Task: estimate the ML-DFT-r2SCAN result for orthorhombic Ce₂Ni₂In in Cmmm.
Answer: reflectivity at 550 nm 53.3 %

Q: What does ML-DFT-r2SCAN give for the neutral point defect V_Ba in orthorhombic NaBaSi in Cmcm?
A: The total magnetic moment change ΔM upon vacancy formation is 0.003 Bohr magnetons.

Task: estimate the ML-DFT-r2SCAN result for monoclinic CeHf₂Zr₄Sc₂Ti₃N₁₂ in P2₁/c.
Answer: VLT (10 nm film) 66.5 %

Q: What does ML-r²SCAN+U give for triclinic V₃OF₁₁ in P1̄?
A: The longitudinal sound velocity is 3.97 km s⁻¹.